Surrogate-model predictions for possibly hypothetical materials (not simulated directly):

With ML-r2SCAN, we obtain for Co3Pt (Cmmm) an energy of formation of -0.1 eV/atom.

Calculations on a (10-11)-oriented NiSbY surface (P63mc) with ML-r2SCAN yield a surface energy of 1.3 J/m2.